Neural-network predictions for materials that may not exist:

When LaPdGaGe2 (space group I-4m2) is calculated with ML-r²SCAN, the ωp is 3.52 eV.
We ran ML-r²SCAN on Mn₃Ru₄Al (space group Pmmm) and found that its ωp is 4.03 eV.
When K₄IO₆ (space group R3̄c) is calculated with ML-r²SCAN, the ωp is 0.30 eV.
When Sr₇Y₁₄ScTi₁₅In₂ (space group Cmc2₁) is calculated with ML-r²SCAN, the ωp is 1.15 eV.